Machine-learning estimates, not calculations

[surrogate HSE06] monoclinic HfO2, Li_Hf substitutional defect adjacent to a vacancy on the Hf sublattice: binding energy associated with Li_Hf(-3) + v_Hf(-4) → Li_Hf–v_Hf(-7) = -1.6 eV